These calculated values have been blurred a little, so none is exact

When the Mg_{In}–V_{P} complex in cubic InP in F4̄3m, no. 216 is calculated with approximate HSE06, the transition level above valence band (+2/0) is 0.57 eV.

We ran approximate HSE06 on the Hf_{Si}–Hᵢ complex in α-quartz O₂Si and found that its binding energy (positive if they attract) (Hf_Si(0) + H_i(+1) → Hf_Si–H_i(+1)) is 0.11 eV.

We ran approximate HSE06 on the Cl_{O}–Hf_{Al} complex in α-Al₂O₃ in R3̄c, no. 167 and found that its binding energy (positive if they attract) (Cl_O(+1) + Hf_Al(0) → Cl_O–Hf_Al(+1)) is 0.36 eV.

We ran approximate HSE06 on the C_{O}–S_{O} complex in monoclinic HfO₂ (remark: C_O–S_O(+6) may not be converged; C_O–S_O(+4) may not be converged; a level of C_O–S_O may be missing) and found that its transition level below conduction band (+6/+4) is 3.37 eV.

When the B_{Ge}–P_{Ge} complex in zinc-blende Si₀.₅Ge₀.₅ (chemically ordered alloy) is calculated with approximate HSE06, the binding energy (positive if they attract) (Fermi level at the conduction band's bottom) is -0.02 eV.

When the S_{P}–V_{P} complex in zinc-blende GaP in F4̄3m, no. 216 is calculated with approximate HSE06 (remark: the host may rearrange around S_P–v_P(0); S_P–v_P can rearrange into a lower defect; v_P can rearrange into a lower defect), the binding energy (positive if they attract) (S_P(+1) + v_P(-1) → S_P–v_P(0)) is 0.68 eV.

We ran approximate HSE06 on the Sn_{Ga}–Hᵢ complex in ZB AsGa and found that its binding energy (positive if they attract) (Fermi level at mid-gap) is 0.14 eV.

When O on C's site next to a vacancy of C in 4H-SiC in P63mc is calculated with approximate HSE06, the binding energy (positive if they attract) (between neutral defects) is 2.66 eV.

When Hf on In's site next to W on In's site in bixbyite In2O3 in Ia-3 is calculated with approximate HSE06 (remark: Hf_In–W_In(+4) may not be converged), the binding energy (positive if they attract) (Hf_In(+1) + W_In(+3) → Hf_In–W_In(+4)) is -1.07 eV.

We ran approximate r²SCAN on Zn interstitial migration in bixbyite O₃Sc₂ in Ia3̄, no. 206 (charge state +2) and found that its migration barrier (in all three dimensions) is 0.4 eV.

We ran approximate HSE06 on the Ga_{Cd}–In_{Cd} complex in cubic CdTe and found that its transition level above valence band (+2/0) is 1.61 eV.

When the V_{N}–Hᵢ complex in beta-N₄Si₃ is calculated with approximate HSE06 (remark: the host may rearrange around v_N–H_i(0)), the transition level above valence band (0/-2) is 3.71 eV.

When the C_{As}–C_{As} complex in cubic AsB is calculated with approximate HSE06, the binding energy (positive if they attract) (C_As(-1) + C_As(-1) + 2 h⁺ → C_As–C_As(0)) is 0.15 eV.

We ran approximate r²SCAN on Cr interstitial migration in ordered ferroelectric Hf₀.₅Zr₀.₅O₂ in Pc, no. 7 (charge state 0, unpaired electrons: 2) (remark: If the spin changes on the way, to 4 unpaired electrons, the barrier in r2SCAN could be as low as 1.94 eV; If the spin changes on the way, to 4 unpaired electrons, the barrier in HSE06 could be as low as 1.79 eV) and found that its migration barrier (along [1 0 0]) is 2.87 eV.

We ran approximate HSE06 on the Ti_{Al}–Y_{Al} complex in w-AlN and found that its binding energy (positive if they attract) (Ti_Al(-1) + Y_Al(0) → Ti_Al–Y_Al(-1)) is 0.16 eV.

When the Li_{Zn}–V_{O} complex in monoclinic GaInO₄Zn in P2/m, no. 10 (chemically ordered alloy) is calculated with approximate HSE06, the binding energy (positive if they attract) (Li_Zn(-1) + v_O(+2) → Li_Zn–v_O(+1)) is 0.19 eV.

We ran approximate HSE06 on F on S's site next to a vacancy of Mo in 2H-MoS2 in P63/mmc and found that its transition level below conduction band (-1/-2) is 0.45 eV.

When the V_{S}–V_{W} complex in 2H-S₂W in P6₃/mmc, no. 194 is calculated with approximate HSE06, the binding energy (positive if they attract) (v_S(0) + v_W(-2) → v_S–v_W(-2)) is 1.86 eV.

We ran approximate HSE06 on the Au_{Si}–Feᵢ complex in Si-I and found that its transition level above valence band (+1/0) is 0.51 eV.

When Ta on Zr's site next to a vacancy of Zr in monoclinic ZrO2 in P21/c is calculated with approximate HSE06 (remark: the host may rearrange around Ta_Zr–v_Zr(0); the host may rearrange around v_Zr(-1); v_Zr can rearrange into a lower defect), the binding energy (positive if they attract) (Ta_Zr(+1) + v_Zr(-1) → Ta_Zr–v_Zr(0)) is 0.67 eV.

We ran approximate HSE06 on the Ti_{Ga}–Oᵢ complex in monoclinic Ga₂O₃ and found that its transition level above valence band (+2/+1) is 0.31 eV.

We ran approximate HSE06 on Ta migration by the interstitial mechanism in ZnO in P63mc (wurtzite, charge +3) (remark: In r2SCAN a form with the displaced host atom further from the guest, or the host further rearranged, lies up to 0.6 eV below the lowest compact form; In r2SCAN, at the highest saddle, a mostly filled level lies 0.18 eV above the host's conduction edge, so with that method's gap the defect may not hold this charge there) and found that its migration barrier (within the (0 0 1) plane) is 1.23 eV.

We ran approximate HSE06 on C on Ge's site next to Sn on Ge's site in diamond-cubic Ge in Fd-3m and found that its binding energy (positive if they attract) (Fermi level at mid-gap) is 0.01 eV.

When Pd interstitial migration in diamond-cubic C in Fd3̄m, no. 227 (charge state 0) is calculated with approximate HSE06, the migration barrier (in all three dimensions) is 3.7 eV.

When the V_{Si}–Hᵢ complex in zircon-type O₄SiZr is calculated with approximate HSE06 (remark: the host may rearrange around v_Si–H_i(+1); v_Si(0) can rearrange into a lower defect; the host may rearrange around v_Si(0); v_Si can rearrange into a lower defect), the binding energy (positive if they attract) (v_Si(0) + H_i(+1) → v_Si–H_i(+1)) is 2.59 eV.

When the point defect Mg_{Sn} in rutile O₂Sn in P4₂/mnm, no. 136 is calculated with approximate HSE06, the transition level above valence band (0/-1) is 0.88 eV.

We ran approximate HSE06 on the V_{W}–Hᵢ complex in 2H-Se₂W and found that its transition level below conduction band (-1/-2) is 0.11 eV.

When the As_{Ge}–N_{O} complex in rutile GeO₂ is calculated with approximate HSE06 (remark: As_Ge–N_O(+6) may not be converged; As_Ge–N_O(+4) has rearranged away from the named sites; As_Ge–N_O(+4) may not be converged; the host may rearrange around As_Ge–N_O(+6)), the transition level above valence band (+6/+4) is -0.26 eV.

When Au interstitial migration in zinc-blende SZn in F4̄3m, no. 216 (charge state +1) is calculated with approximate HSE06, the migration barrier (in all three dimensions) is 0.5 eV.

We ran approximate r²SCAN on Ge interstitial migration in orthorhombic N₂OSi₂ in Cmc2₁, no. 36 (charge state 0) and found that its migration barrier (along [0 0 1]) is 1 eV.

When a vacancy of B next to a vacancy of N in h-BN in P63/mmc is calculated with approximate HSE06 (remark: the host may rearrange around v_B–v_N(-2)), the transition level above valence band (-1/-2) is 4.28 eV.